1. CoSi on SiGe(001): ML-DFT-r2SCAN interfacial energy 1.68 J/m^2
2. amorphous Sc0.7Zr0.3O1.65 on monolayer MoSe2: ML-r²SCAN with hybrid band edges (remark: a learned potential made the glass; this method failed a lab check) conduction band discontinuity ΔE$_{c}$ (positive if higher in Sc$_{0.7}$Zr$_{0.3}$O$_{1.65}$) 2.11 eV
3. Ta(110) bonded to valentinite-type Sb$_{2}$O$_{3}$(100): ML-r²SCAN+rVV10 (remark: this method failed a lab check) ideal work of separation 1.31 J/m^2
4. LaRuBN (space group P4/nmm), (103) surface: ML-DFT-r2SCAN surface energy γ 1.33 J/m^2
5. potassium sodium rhodium hydride (K$_{2}$NaRhH$_{6}$) (space group P-3m1): ML-DFT-r2SCAN ε(0) 6.39
6. lithium gallium rhodium oxide (Li$_{3}$GaRh$_{2}$O$_{6}$) (space group P-62m), 300 K: ML-DFT-r2SCAN phonon thermal conductivity of the isotopically pure crystal 7.1 W m⁻¹ K⁻¹
7. Ag(111) on ScAuSn(110): ML-r²SCAN+rVV10 with HSE06 band edges (remark: this method failed a lab check) barrier height Φ$_{Bn}$ 0.24 eV
8. InAs0.4375P0.5625/In0.5Al0.5As0.25P0.75 on InP(110): ML-HSE06+SOC (remark: this method failed a lab check) conduction band discontinuity ΔE$_{c}$ (positive if higher in In$_{0.5}$Al$_{0.5}$As$_{0.25}$P$_{0.75}$) 0.53 eV
9. intermetallic AlIr (space group Pnma), (201) surface: ML-RPBE OH adsorption energy (RPBE) -0.62 eV
10. CrSb(10-11) on SrBi$_{2}$O$_{4}$(100): ML-r²SCAN+rVV10 with HSE06 band edges (remark: this method failed a lab check) barrier height Φ$_{Bn}$ 0.57 eV
11. Cs$_{4}$P$_{2}$Se$_{9}$ (space group C2/c): ML-DFT-r2SCAN modulus of elasticity in shear 5.7 GPa
12. Ni2H12N4Cl3F (space group C2/m): ML-DFT-HSE06 estimated energy gap 4.62 eV